Sr3Ni4Al7 [C2/m] by ML-r²SCAN -> position of the lowest plasmon resonance 13.3 eV
La₃Ru₂Ge₃ [Cmcm, orthorhombic] by ML-r²SCAN -> position of the lowest plasmon resonance 14.0 eV
SrGe₂Te₂Pd₄Rh [I-4m2, tetragonal] by ML-r²SCAN -> position of the lowest plasmon resonance 14.1 eV
Pt2SnGe [P-6m2] by ML-r²SCAN -> position of the lowest plasmon resonance 16.2 eV
CaSc₂Ir₉ [R-3m, rhombohedral] by ML-r²SCAN -> position of the lowest plasmon resonance 14.6 eV
CaPd₄Al₃ [R3, rhombohedral] by ML-r²SCAN -> position of the lowest plasmon resonance 13.8 eV
CuAu₅Ge₄ [C2/m, monoclinic] by ML-r²SCAN -> position of the lowest plasmon resonance 12.7 eV
Al₄Ag₃IrPtRh [Pm, monoclinic] by ML-r²SCAN -> position of the lowest plasmon resonance 16.5 eV
BaCa₂Zn₂ [P2₁/m, monoclinic] by ML-r²SCAN -> position of the lowest plasmon resonance 9.2 eV
Sc₂AlZnHg₂ [P6₃/mmc, hexagonal] by ML-r²SCAN -> position of the lowest plasmon resonance 12.4 eV
CaLa3Pt4 [Pm] by ML-r²SCAN -> position of the lowest plasmon resonance 11.3 eV
Y₂Nb₁₂ZnInRu₂Au₃ [Pm, monoclinic] by ML-r²SCAN -> position of the lowest plasmon resonance 15.7 eV
Mg₂SeNi [P4/mmm, tetragonal] by ML-r²SCAN -> position of the lowest plasmon resonance 15.0 eV
LaPr₄U₂As₃P [P4mm, tetragonal] by ML-r2SCAN+rVV10 -> position of the lowest plasmon resonance 13.6 eV
HfRu2 [P63/mmc] by ML-r²SCAN -> position of the lowest plasmon resonance 11.4 eV
BaCa3Ga3Cu4SiRu4 [I4mm] by ML-r²SCAN -> position of the lowest plasmon resonance 12.5 eV